According to ML-r2SCAN, ScVGa (P3m1) has an interconnect figure of merit ρλ of 32.1 ×10⁻¹⁶ Ω m².
According to ML-r2SCAN, Ca2Zn4GaSi3 (P-4m2, No. 115) has an interconnect figure of merit ρλ of 23.4 ×10⁻¹⁶ Ω m².